A fitted model's guesses for possibly hypothetical materials

Ni–Cu–Y metallic glass (48 at.% Ni, 35 at.% Cu and 17 at.% Y) | ML-r²SCAN (remark: a learned potential made the glass; the modulus is about 15% above a fully relaxed glass's) | Young's modulus: 86 GPa
a-LaSiON (28.3 at.% La, 14.6 at.% Si, 28.6 at.% O and 28.6 at.% N) | ML-r2SCAN+rVV10 (remark: a learned potential made the glass) | Young's modulus: 88 GPa
a-Ge–As–Te–Se (20 at.% Ge, 25 at.% As, 49 at.% Te and 6 at.% Se) | ML-r2SCAN+rVV10 (remark: a learned potential made the glass) | Young's modulus: 21.0 GPa
amorphous Ge93Ba7 oxynitride with 66% N | ML-r2SCAN+rVV10 (remark: a learned potential made the glass) | Young's modulus: 105 GPa
amorphous tin zinc gallium oxide (Zn/(Sn+Zn+Ga) = 0.38, Ga/(Sn+Zn+Ga) = 0.17) | ML-r2SCAN+rVV10 (remark: a learned potential made the glass) | Young's modulus: 117 GPa
amorphous Al75Ge19Lu6 oxide | ML-r2SCAN+rVV10 (remark: a learned potential made the glass) | Young's modulus: 140 GPa
Hf–Ti–Pt metallic glass (49 at.% Hf, 43 at.% Ti and 8 at.% Pt) | ML-r²SCAN (remark: a learned potential made the glass; the modulus is about 15% above a fully relaxed glass's) | Young's modulus: 89 GPa
amorphous barium indium scandium oxide (In/(Ba+In+Sc) = 0.24, Sc/(Ba+In+Sc) = 0.09) | ML-r2SCAN+rVV10 (remark: a learned potential made the glass) | Young's modulus: 48.1 GPa
a-Co–La–B (50 at.% Co, 7 at.% La and 43 at.% B) | ML-r²SCAN (remark: a learned potential made the glass; the modulus is about 15% above a fully relaxed glass's) | Young's modulus: 176 GPa
amorphous Ir87Mg13 oxide | ML-r2SCAN+rVV10 (remark: a learned potential made the glass) | Young's modulus: 92 GPa
Fe–Ni–Hf metallic glass (83 at.% Fe, 9 at.% Ni and 8 at.% Hf) | ML-r²SCAN (remark: a learned potential made the glass; the modulus is about 15% above a fully relaxed glass's) | Young's modulus: 140 GPa
Fe–Al–K–B metallic glass (69 at.% Fe, 11 at.% Al, 10 at.% K and 10 at.% B) | ML-r²SCAN (remark: a learned potential made the glass; the modulus is about 15% above a fully relaxed glass's) | Young's modulus: 83 GPa